Please note that all values here are machine-learned estimates of the indicated method's results, not actual calculations or measurements. Some random noise has been added.

System: the complex formed when one Cr atom in an interstitial position joins the dopant-decorated vacancy P3V in Ge (Fd-3m); functional: ML-estimated HSE06; interstitial detachment energy (cost of moving the added interstitial far from the cluster, all species neutral): 3.65 eV.
Turning to Si containing the Ru_i defect attached to the Be4V cluster, the ML-estimated HSE06 attachment energy (one extra neutral interstitial joining a neutral cluster, positive if bound) amounts to 2.51 eV.
Q: What is the ML-estimated HSE06 pair dissociation energy (energy needed to split the neutral pair into isolated neutral defects) for Co at an interstitial site directly beside Al at a site normally held by Ge in SiGe? A: about 1.3 eV.
The defect-pair binding energy for a complex of the Re_Ge substitutional defect and one Mg atom in place of a host Ge atom at nearest-neighbour separation in Ge (remark: all defects neutral), according to ML-estimated HSE06, is 1.0 eV.
